ML estimates for possibly hypothetical materials:

Within ML-r²SCAN, Co4NiCu in I422 is found to have a plasma frequency of 6.45 eV.
Within ML-r2SCAN+rVV10, amorphous Se59Ga37Ge4 (remark: a learned potential made the glass) is found to have a formation energy per atom of -0.55 eV atom⁻¹.
Within ML-HSE, the Be self-interstitial in Rb4Be3H10 in Cmce (remark: further charges may be stable) is found to have a transition level ε(0/1+) measured from the VBM of 3.27 eV.
Sr6Cr3FeNi3As10 in I4/mmm was studied in ML-r²SCAN, where its estimated electronic band gap equals 0.00 eV.
Within ML-r2SCAN+rVV10, amorphous Al71Co23Ta6 oxide (remark: a learned potential made the glass) is found to have a Young modulus of 149 GPa.
La2RuN3 in C2/c was studied in ML-r²SCAN, where its electrical resistivity at 300 K equals 154 micro-ohm cm.
A neutral vacancy on the Ge sublattice in Hf5GaGe3 in P4/nmm (Ge-rich) was studied in ML-r²SCAN, where its ΔE_f equals 3.22 eV.
amorphous Se71Ge18Ta11 was studied in ML-r²SCAN (remark: a learned potential made the glass), where its static k value equals 9.7.
Rb2ZnSnSe4 in I-42m was studied in ML-r2SCAN+rVV10, where its estimated electronic band gap equals 2.16 eV.
Within ML-r²SCAN, Fe74Nb19Co7 glass (remark: a learned potential made the glass; the modulus is about 15% above a fully relaxed glass's) is found to have a Young modulus of 143 GPa.
Within ML-r2SCAN+rVV10, the (110) Si surface in Fd-3m is found to have a specific surface energy of 1.77 J/m².
Within an ML model of the study of a defect (r2SCAN+rVV10, against HSE06's band edges), an interstitial H atom in Bi3O2S3 in I4/mmm (remark: further charges may be stable) is found to have a defect formation enthalpy at mid-gap E_F under the growth conditions most favourable to the defect of 0.82 eV.
An isolated Sn impurity in Rh was studied in ML-r²SCAN, where its solution energy relative to the elemental solute equals -0.70 eV.
Ni4Sb2O9 in P-3 was studied in ML-r2SCAN+U, where its enthalpy of formation equals -1.44 eV atom⁻¹.
Within ML-r2SCAN+U, RaNiAtO6 in C2 (at 300 K) is found to have an isotope-pure lattice thermal conductivity (LTC) of 3.7 W m-1 K-1.
bilayer FeI2 was studied in ML-r2SCAN+rVV10 (remark: this method failed a lab check), where its separation work equals 0.216 J/m².